# A fitted model's guesses for possibly hypothetical materials

When Sn<sub>3</sub>Al<sub>2</sub> (P-3m1) is calculated with ML-r2SCAN meta-GGA, the shear modulus is 19.0 GPa.

We ran ML-r2SCAN meta-GGA on NiSe2O6F2 (R-3) and found that its shear modulus is 20.2 GPa.

When Ru3As2 (P21/m) is calculated with ML-r2SCAN+rVV10, the shear modulus is 85 GPa.

We ran ML-r2SCAN meta-GGA on tetragonal Al₂AsBr₃ (No. 122) and found that its shear modulus is 11.7 GPa.